Machine-learning estimates, not calculations

| Formula | Symmetry | Case | Theory | Result |
|---|---|---|---|---|
| TiO2 | - | substitutional As on the Ti sublattice diffusing with a Ti vacancy, q = -3, anatase | estimated r2SCAN | activation energy for migration 2.67 eV |
| SiC | F-43m | Co on C moving with a neighbouring V_C [+1], 3C | surrogate r2SCAN | activation energy for migration 5.38 eV |
| ZnTe | F-43m | Ga on interstitial sites in the +3 charge state, zinc-blende | ML-estimated r2SCAN | migration enthalpy 1.08 eV |
| ZnO | P63mc | Cu(i)^+2, wurtzite | estimated r2SCAN | activation energy for migration 0.53 eV |